# Surrogate-model predictions for real and hypothetical materials (not first-principles results)

Formula & Method & Remark & Result \\
\hline
InAs/GaAs0.8125Sb0.1875 on GaP(110) & ML-HSE06+SOC & this method failed a lab check & valence band discontinuity ΔE$_{v}$ (positive if higher in InAs) 0.1 eV \\
interface of InGaSb (In content 62.5%) with InAlSb (In content 62.5%), coherently strained to (110)-oriented InAs & ML-HSE06+SOC & this method failed a lab check & valence band discontinuity ΔE$_{v}$ (positive if higher in In$_{0.625}$Ga$_{0.375}$Sb) 0.2 eV \\
interface of In$_{0.0625}$Al$_{0.4375}$Ga$_{0.5}$As$_{0.6875}$Sb$_{0.3125}$ with AlAs, coherently strained to (001)-oriented GaAs & ML-HSE06+SOC & this method failed a lab check & valence band discontinuity ΔE$_{v}$ (positive if higher in In$_{0.0625}$Al$_{0.4375}$Ga$_{0.5}$As$_{0.6875}$Sb$_{0.3125}$) 0.9 eV \\
In0.1875Al0.625Ga0.1875Sb/AlSb on GaSb(001) & ML-HSE06+SOC & this method failed a lab check & valence band discontinuity ΔE$_{v}$ (positive if higher in In$_{0.1875}$Al$_{0.625}$Ga$_{0.1875}$Sb) 0.2 eV \\